Properties predicted by machine learning for possibly hypothetical materials (not first-principles results).

ML-r2SCAN run on platinum dialuminide (space group Fm-3m) finished: reflectance at the dip = 24.1 %
ML-r2SCAN run on GaFe8Ge15Bi7 (space group P4/nbm) finished: atomisation energy per atom = 3.53 eV per atom